crystal	method	remark	result
junction between BaxPb1−xSnO3 (x = 0.5) and BaxSr1−xHfO3 (x = 0.5), strained to PrScO3 (001)	an ML model of a dielectric-dependent hybrid + SOC	this method failed a lab check	valence-band edge of Ba0.5Pb0.5SnO3 above that of Ba0.5Sr0.5HfO3 0.46 eV
junction between CaZrO3 and PbSnO3, strained to LaInO3 (001)	an ML model of a dielectric-dependent hybrid + SOC	this method failed a lab check	valence-band edge of CaZrO3 above that of PbSnO3 -0.90 eV
junction between β-In2O3 and β-Al0.25In0.25Ga1.5O3, strained to β-Ga2O3 (010)	an ML model of a dielectric-dependent hybrid + SOC	this method failed a lab check	valence-band edge of β-In2O3 above that of β-Al0.25In0.25Ga1.5O3 0.16 eV
junction between YxBi1−xScO3 (x = 0.5) and Ba0.5Sr0.5Hf0.25Ti0.75O3, strained to LaLuO3 (001)	an ML model of a dielectric-dependent hybrid + SOC	this method failed a lab check	valence-band edge of Y0.5Bi0.5ScO3 above that of Ba0.5Sr0.5Hf0.25Ti0.75O3 0.44 eV